Estimates from a network trained on simulations for materials that may not exist

With ML-r²SCAN with HSE06 band edges, we obtain for Zn_Ga in chalcopyrite GaAlN₂ (at the allowed chemical potentials that minimize its formation energy) (remark: further charges may be stable) a formation energy with Fermi level in mid gap of 1.34 eV.
With ML-GW (G0W0 from r²SCAN), we obtain for ZnP₂O₄ (space group C2/m, monoclinic) an estimated band gap of 6.06 eV.
With ML-r²SCAN+rVV10, we obtain for Zn₉Be₂Cu₂As₂Te₁₀ (100) (space group P4₂/nmc, tetragonal) a work function of 5.14 eV.
With ML-HSE06 + SOC, we obtain for a Ga₀.₈₁₂₅Al₀.₁₈₇₅As/InP heterostructure, strained to In₀.₁₈₇₅Ga₀.₈₁₂₅P (001) (remark: this method failed a lab check) an electron barrier from the first layer into the second of -0.41 eV.
With ML-r2SCAN meta-GGA, we obtain for Zr₃Ni₃Zn (space group Cmcm, orthorhombic) an estimated band gap of 0.00 eV.
Calculations on B₃AlP₄ (221) (space group P4̄3m, cubic) with an ML model of the study of adsorption in HSE06 (starting from r²SCAN's structures) yield an adsorption energy of O by HSE06 of -0.77 eV.
Calculations on HoPdSi (space group Pnma) with ML-DFT (PBEsol) yield a resistivity at 300 K of 43.8 μΩ cm.
With ML-r²SCAN+rVV10, we obtain for hexagonal BN(0001)/tetragonal AgInS₂(101) (remark: this method failed a lab check) a work of separation of 0.25 J/m².
Calculations on largely disordered TaY in contact with a-HfO₂, with 2 O/nm² at the interface with ML-r2SCAN meta-GGA (remark: a learned potential made the glass; this method failed a lab check) yield an effective work function of 3.42 eV.
Calculations on Bi_Te in Bi₂Te₂O₉ (space group P2₁/c, monoclinic) with ML-r²SCAN with HSE06 band edges (remark: further charges may be stable) yield a transition level above valence band (+1/0) of 0.79 eV.
With ML-r2SCAN meta-GGA, we obtain for a single Bi ↔ Sb site swap in Ta₂Nb₂BiSbO₁₄ (space group P3m1, trigonal) (charge: 0) an energy to exchange two nearby atoms of 1.72 eV.
Calculations on Zn₂GeTe₄ (space group P4̄2₁c, tetragonal) with ML-HSE06 hybrid DFT yield an estimated band gap of 0.86 eV.